Learned estimates of DFT results for known or invented materials.

Task: estimate the ML-r2SCAN+rVV10 result for CeK$_5$O$_4$ [Cmmm].
Answer: absorptance averaged over the solar spectrum in the opaque limit 81.9 %